# Learned estimates of DFT results for possibly hypothetical materials (not calculations)

According to ML-DFT-HSE06, Nb<sub>3</sub>TaKr<sub>2</sub>F<sub>24</sub> in Pmma has a predicted electronic band gap of 5.28 eV.
At the ML-r2SCAN+rVV10 level, the (112) facet of Au<sub>5</sub>Ti<sub>2</sub>As<sub>2</sub> in C2/m shows a WF of 4.78 eV.
According to ML-r2SCAN+rVV10, non-crystalline GeO<sub>2</sub>-B<sub>2</sub>O<sub>3</sub> (31.6 mol% B<sub>2</sub>O<sub>3</sub>, balance GeO<sub>2</sub>) (remark: a learned potential made the glass) has a per-atom formation energy of -2.08 eV/atom.
According to ML-r2SCAN+D3, non-crystalline Ge<sub>36</sub>S<sub>21</sub>Te<sub>19</sub>Si<sub>18</sub>Sb<sub>6</sub> (remark: a learned potential made the glass) has a predicted bandgap without tail states of 1.27 eV.
At the ML-DFT-r2SCAN level, the (110) surface of ScZrV2Sb2 in I4mm shows a WF of 3.70 eV.
At the ML-r2SCAN+U level, the (001) facet of FeAsO<sub>4</sub> (ferric arsenate) in C2/m (from the bulk band edges) shows an ionization potential (IP) of 8.10 eV.
At the ML-DFT-r2SCAN level, the (001) facet of In<sub>3</sub>Ir<sub>3</sub>As<sub>4</sub> in Im-3m shows a WF of 4.49 eV.
According to ML-r2SCAN+rVV10 with HSE06 band edges, the Li<sub>Cd</sub> defect in Cd<sub>2</sub>HgMgSe<sub>4</sub> in I-42m (remark: further charges may be stable) has an ε(0/-) − E<sub>v</sub> of 0.17 eV.
At the ML model of a learned potential level, non-crystalline MgO-SiO<sub>2</sub>-SrO (39 mol% SiO<sub>2</sub> and 7 mol% SrO, balance MgO) shows a density ρ of 2.90 g/cm3.
At the ML-DFT-r2SCAN level, Co<sub>3</sub>Lu/HfO<sub>2</sub> (remark: a learned potential made the glass; this method failed a lab check) shows an effective work function of 3.59 eV.
At the ML-r2SCAN, quasi-harmonic to first order level, KBa2LaF8 in P1 shows a mean linear thermal expansion coefficient at 300 K from r2SCAN of 19.5 ppm/°C.
At the ML-r2SCAN with hybrid band edges level, amorphous Si0.7Sr0.3O1.7 on 4H-SiC (remark: a learned potential made the glass; this method failed a lab check) shows a conduction-band edge of the insulator above that of the semiconductor of 2.11 eV.
At the ML-DFT-r2SCAN level, Be<sub>2</sub>Na<sub>2</sub>O<sub>3</sub> in P2<sub>1</sub>/c shows a predicted electronic band gap of 4.48 eV.
According to ML-HSE06 + SOC, the Hg<sub>0.5</sub>Cd<sub>0.5</sub>S/In<sub>0.25</sub>Al<sub>0.375</sub>Ga<sub>0.375</sub>Sb heterojunction, pseudomorphic on In<sub>0.25</sub>Al<sub>0.75</sub>Sb(110) (remark: this method failed a lab check) has a conduction-band edge of the second layer above that of the first layer of 1.32 eV.
At the ML-DFT-PBEsol level, GaCo<sub>3</sub>Fe<sub>4</sub> in P4/mbm shows an electrical resistivity at 300 K of 6.6 μΩ·cm.
At the ML-DFT-r2SCAN level, Zr2HfMn4Sb4 in I-42m (remark: without LO-TO splitting) shows a highest-frequency Γ mode without LO–TO splitting of 245 cm^-1.
According to ML-r2SCAN, quasi-harmonic to first order, HfZr6TiZn4Ru12 in P1 has a mean linear thermal expansion coefficient at 300 K from r2SCAN of 7.7 ppm/°C.
At the ML-DFT-HSE06 level, the (100) facet of Mg<sub>3</sub>CdTe<sub>4</sub> in P-43m (from the bulk band edges) shows an ionization potential (IP) of 7.14 eV.
According to ML-r2SCAN+rVV10, ZrMnSe<sub>3</sub> in R3c (remark: without LO-TO splitting) has a highest-frequency Γ mode without LO–TO splitting of 251 cm^-1.
At the ML-DFT-r2SCAN level, Np<sub>2</sub>H<sub>2</sub>SeS in P-3m1 shows a m<sub>e</sub>* of 0.56 m0.
At the ML-DFT-HSE06 level, the (10-10) facet of BeSe (beryllium selenide) in P6<sub>3</sub>mc (from the bulk band edges) shows an ionization potential (IP) of 6.39 eV.
According to ML-DFT-r2SCAN, non-crystalline S<sub>72</sub>As<sub>20</sub>Zn<sub>8</sub> (remark: a learned potential made the glass) has an ε<sub>s</sub> of 7.7.
At the ML-DFT-r2SCAN level, amorphous SiO2/HfO2 with an oxide layer of 75% Te and 25% Ca (remark: a learned potential made the glass; this method failed a lab check; the HfO2 is largely crystalline) shows a threshold voltage shift of -0.814 V.
At the ML-DFT-r2SCAN level, Ir alloyed with Tl (T = 400 K) shows a segregation free energy at grain boundaries (ΔF<sub>seg</sub>) of -1.18 eV.